These calculated values have been blurred a little, so none is exact

compound & space group & case & method & remark & result \\
\hline
beta-Ga$_{2}$O$_{3}$ & C2/m & complex formed by a F-on-O substitution and a Zn-on-Ga substitution (F$_{O}$–Zn$_{Ga}$) & approximate HSE06 & - & E$_{b}$ ((F$_{O}$-Zn$_{Ga}$)$^{0}$ from F$_{O}^{+}$ + Zn$_{Ga}^{-}$, positive = bound) 0.67 eV \\
monoclinic ordered Hf$_{0.5}$Zr$_{0.5}$O$_{2}$ & Pc & complex formed by a Mg-on-Hf substitution and a Ta-on-Hf substitution (Mg$_{Hf}$–Ta$_{Hf}$), an ordered alloy & approximate HSE06 & - & double acceptor level (-/2-) below E$_{c}$ 0.43 eV \\
zinc-blende GaP & - & migration of the Ti$_{Ga}$–V$_{Ga}$ pair, q = -2 & approximate r2SCAN & - & 3D migration barrier 1.45 eV \\
cubic Y$_{2}$O$_{3}$ & - & complex formed by a Ca-on-Y substitution and a H interstitial (Ca$_{Y}$–H$_{i}$) & approximate HSE06 & - & E$_{b}$ ((Ca$_{Y}$-H$_{i}$)$^{0}$ from Ca$_{Y}^{-}$ + H$_{i}^{+}$, positive = bound) 0.28 eV \\
wurtzite ZnO & - & migration of the N$_{O}$–V$_{O}$ pair, q = +1 & approximate r2SCAN & - & (0 0 1) in-plane migration barrier 1.31 eV \\
4H-SiC & P63mc & vanadium (V, which isn't a vacancy) on Si's site next to a vacancy of Si & approximate HSE06 & vanadium_Si–v_Si(0) can rearrange into a lower defect; vanadium_Si–v_Si can rearrange into a lower defect; v_Si can rearrange into a lower defect & E$_{b}$ (neutral defects, positive = bound) 1.17 eV \\
2H-AlN & - & complex formed by a Zn-on-Al substitution and a N-site vacancy (Zn$_{Al}$–V$_{N}$) & approximate HSE06 & - & E$_{b}$ ((Zn$_{Al}$-V$_{N}$)$^{-}$ from Zn$_{Al}^{-}$ + V$_{N}^{0}$, positive = bound) 0.93 eV \\
monoclinic HfO$_{2}$ & P2$_{1}$/c & complex formed by a Ca-on-Hf substitution and a Zr-on-Hf substitution (Ca$_{Hf}$–Zr$_{Hf}$) & approximate HSE06 & the host may rearrange around Ca_Hf–Zr_Hf(0) & transition level (0/2-) above E$_{v}$ 1.31 eV \\
hexagonal La$_{2}$O$_{3}$ & - & migration of the B$_{La}$–V$_{La}$ pair, q = -3 & approximate r2SCAN & - & (0 0 1) in-plane migration barrier 1.73 eV \\
rutile GeO2 & P42/mnm & Ga on Ge's site next to Si on Ge's site & approximate HSE06 & - & E$_{b}$ (E$_{F}$ at the VBM, positive = bound) -0.07 eV \\
h-BN & P6$_{3}$/mmc & complex formed by an O-on-N substitution and a H interstitial (O$_{N}$–H$_{i}$) & approximate HSE06 & O_N–H_i(+2) is lower with its parts further apart & E$_{b}$ ((O$_{N}$-H$_{i}$)$^{2+}$ from O$_{N}^{+}$ + H$_{i}^{+}$, positive = bound) -3.22 eV \\
low quartz (SiO$_{2}$) & - & complex formed by an Al-on-Si substitution and an Al-on-Si substitution (Al$_{Si}$–Al$_{Si}$) & approximate HSE06 & - & E$_{b}$ ((Al$_{Si}$-Al$_{Si}$)$^{-}$ from Al$_{Si}^{-}$ + Al$_{Si}^{0}$, positive = bound) 0.37 eV \\
C & Fd-3m & Mg on C's site next to N on C's site & approximate HSE06 & - & acceptor level (0/-) below E$_{c}$ 3.46 eV \\
Al2O3 & C2/m & Cl migration by the vacancy mechanism, θ-phase, on O's site, paired with a vacancy of O, charge +1 & approximate HSE06 & At the highest saddle the closed shell isn't the lowest electronic state & energy barrier for migration along [0 1 0] 4.83 eV \\